# Approximate values from a learned model for known or invented materials

[ML-r²SCAN+rVV10] Ni(111) on NbSi2(0001) (C40 structure) (remark: this method failed a lab check): work of interfacial separation per unit area = 4.8 J/m^2
[ML-r²SCAN+rVV10] KTaO3 (110)/W (110) interface (remark: this method failed a lab check): work of interfacial separation per unit area = 1.7 J/m^2
[ML-r²SCAN+rVV10] TiB (101)/Au (001) interface (remark: this method failed a lab check): work of interfacial separation per unit area = 3.1 J/m^2
[ML-r²SCAN+rVV10] Cu3Au(111) on WO3(001) (monoclinic tungsten trioxide structure) (remark: this method failed a lab check): work of interfacial separation per unit area = 0.7 J/m^2
[ML-r²SCAN+rVV10] Cu(111) on Ta-ended TaB2(0001) (aluminium diboride structure) (remark: this method failed a lab check): work of interfacial separation per unit area = 4.4 J/m^2
[ML-r²SCAN+rVV10] W2C (111)/Ni (111) interface (remark: this method failed a lab check): work of interfacial separation per unit area = 4.0 J/m^2
[ML-r²SCAN+rVV10] TiB (210)/Re (0001) interface (remark: this method failed a lab check): work of interfacial separation per unit area = 4.9 J/m^2
[ML-r²SCAN+rVV10] GaPO4 (01−12)/Ta (110) interface (remark: this method failed a lab check): work of interfacial separation per unit area = 2.3 J/m^2
[ML-r²SCAN+rVV10] Pd(111) on TaN(10−11) (ε-TaN structure) (remark: this method failed a lab check): work of interfacial separation per unit area = 3.7 J/m^2
[ML-r²SCAN+rVV10] ZnAl2O4 (001)/CoAl (110) interface (remark: this method failed a lab check): work of interfacial separation per unit area = 1.0 J/m^2
[ML-r²SCAN+rVV10] quartz-type SiO2 (0001)/CoAl (110) interface (remark: this method failed a lab check): work of interfacial separation per unit area = 0.2 J/m^2
[ML-r²SCAN+rVV10] LaGaO3 (100)/Cr (110) interface (remark: this method failed a lab check): work of interfacial separation per unit area = 2.5 J/m^2